Task: estimate the ML-DFT-r2SCAN result for monoclinic Pd2 Pt1 Zn6 in C2/m, No. 12.
Answer: formation energy per atom -0.43 eV per atom